Output of a DFT surrogate for possibly hypothetical materials (not calculations)

According to ML-r2SCAN+rVV10, amorphous In9P9Al56S26 (remark: a learned potential made the glass) has a ρ of 3.2 g/cm³.